Surrogate-model predictions

β-silicon nitride, pair made of titanium replacing silicon and zirconium replacing silicon / surrogate HSE06 / complex binding energy for neutral pair from neutral constituents (energy released on pairing): 0.09 eV
baddeleyite (zirconia), pair made of arsenic replacing zirconium and interstitial chromium / ML-estimated HSE06 / complex binding energy for As$_{Zr}^{-}$ + Cr$_{i}^{0}$ → (As$_{Zr}$–Cr$_{i}$)$^{-}$ (energy released on pairing): 1.24 eV
diamond-cubic Ge [Fd-3m], interstitial O next to interstitial O / estimated HSE06 / complex binding energy for neutral pair from neutral constituents (energy released on pairing): 0.6 eV
wurtzite GaN [P63mc], Be on Ga's site next to interstitial Ni / surrogate HSE06 / complex binding energy for neutral pair from neutral constituents (energy released on pairing): 2.77 eV
zinc-blende GaAs [F-43m], vacancy of Ga next to interstitial F / ML-estimated HSE06 / complex binding energy for neutral pair from neutral constituents (energy released on pairing): 1.59 eV
zircon (ZrSiO$_4$), pair made of an oxygen vacancy and interstitial manganese / surrogate HSE06 / complex binding energy for V$_{O}^{0}$ + Mn$_{i}^{+}$ → (V$_{O}$–Mn$_{i}$)$^{+}$ (energy released on pairing): 1.41 eV
ceria (CeO2) [Fm-3m], vacancy of O next to interstitial Cu / estimated HSE06 / complex binding energy for neutral pair from neutral constituents (energy released on pairing): 1.22 eV
rutile germanium dioxide, pair made of iodine replacing oxygen and selenium replacing oxygen / ML-HSE06 / complex binding energy for neutral pair from neutral constituents (energy released on pairing): 0.29 eV
HfZrO4 [Pc], Ta on Hf's site next to Ti on Zr's site, an ordered alloy / ML-estimated HSE06 / complex binding energy for Ta$_{Hf}^{+}$ + Ti$_{Zr}^{+}$ → (Ta$_{Hf}$–Ti$_{Zr}$)$^{2+}$ (energy released on pairing): 0.03 eV
monoclinic HfO2 [P21/c], interstitial Li next to interstitial Na / ML-HSE06 / complex binding energy for Li$_{i}^{-}$ + Na$_{i}^{+}$ → (Li$_{i}$–Na$_{i}$)$^{0}$ (energy released on pairing): 0.65 eV
α-Al2O3 [R-3c], Sc on Al's site next to Si on Al's site / estimated HSE06 / complex binding energy for Fermi level at the conduction band minimum (energy released on pairing): 0.93 eV
zinc-blende SiGe [F-43m], B on Si's site next to Li on Si's site, an ordered alloy / estimated HSE06 / complex binding energy for B$_{Si}^{-}$ + Li$_{Si}^{0}$ + h⁺ → (B$_{Si}$–Li$_{Si}$)$^{0}$ (energy released on pairing): 0.41 eV
diamond cubic silicon [Fd$\bar{3}$m], pair made of a substitutional nitrogen dopant and interstitial vanadium / ML-predicted HSE06 / complex binding energy for N$_{Si}^{0}$ + vanadium$_{i}^{+}$ → (N$_{Si}$–vanadium$_{i}$)$^{+}$ (energy released on pairing): 1.89 eV
zincite (zinc oxide), pair made of boron replacing zinc and tellurium replacing oxygen / ML-predicted HSE06 / complex binding energy for neutral pair from neutral constituents (energy released on pairing): 0.85 eV
2H-MoS2 [P63/mmc], La on Mo's site next to O on S's site / ML-HSE06 / complex binding energy for La$_{Mo}^{0}$ + O$_{S}^{0}$ → (La$_{Mo}$–O$_{S}$)$^{0}$ (energy released on pairing): 0.88 eV
3C-silicon carbide, pair made of a carbon-on-silicon antisite and zirconium replacing carbon / estimated HSE06 / complex binding energy for Fermi level in the middle of the gap (energy released on pairing): 2.39 eV
hexagonal lanthanum oxide [P$\bar{3}$m1], pair made of magnesium replacing lanthanum and interstitial iron / ML-HSE06 / complex binding energy for Fermi level at the conduction band minimum (energy released on pairing): 0.29 eV
c-indium oxide, pair made of selenium replacing oxygen and interstitial hydrogen / ML-HSE06 / complex binding energy for neutral pair from neutral constituents (energy released on pairing): 0.13 eV
IGZO [P2/m], pair made of yttrium replacing gallium and the oxygen self-interstitial, ordered mixed crystal / surrogate HSE06 / complex binding energy for Y$_{Ga}^{+}$ + O$_{i}^{+}$ → (Y$_{Ga}$–O$_{i}$)$^{2+}$ (energy released on pairing): 0.53 eV
alpha-quartz SiO2 [P3221], Sb on Si's site next to interstitial O / estimated HSE06 / complex binding energy for Sb$_{Si}^{+}$ + O$_{i}^{2-}$ → (Sb$_{Si}$–O$_{i}$)$^{-}$ (energy released on pairing): 3.92 eV
β-gallium oxide, pair made of calcium replacing gallium and lanthanum replacing gallium / surrogate HSE06 / complex binding energy for neutral pair from neutral constituents (energy released on pairing): 0.3 eV
cubic zinc sulfide, pair made of silver replacing zinc and tin replacing zinc / estimated HSE06 / complex binding energy for Fermi level at the valence band maximum (energy released on pairing): 0.3 eV
zinc-blende aluminum arsenide, pair made of an arsenic-on-aluminum antisite and boron replacing aluminum / ML-estimated HSE06 / complex binding energy for As$_{Al}^{+}$ + B$_{Al}^{0}$ → (As$_{Al}$–B$_{Al}$)$^{+}$ (energy released on pairing): 0.14 eV
wurtzite AlN [P63mc], Ag on Al's site next to Ga on Al's site / ML-predicted HSE06 / complex binding energy for neutral pair from neutral constituents (energy released on pairing): 0.06 eV
boron nitride [F$\bar{4}$3m], pair made of gallium replacing boron and niobium replacing boron / surrogate HSE06 / complex binding energy for Ga$_{B}^{0}$ + Nb$_{B}^{+}$ → (Ga$_{B}$–Nb$_{B}$)$^{+}$ (energy released on pairing): 0.2 eV